Q: What does ML-r2SCAN meta-GGA give for the Ga–Te antisite pair in hexagonal TaGaTe2 in No. 187 (charge: 0)?
A: The site-exchange energy for two neighboring atoms is 1.75 eV.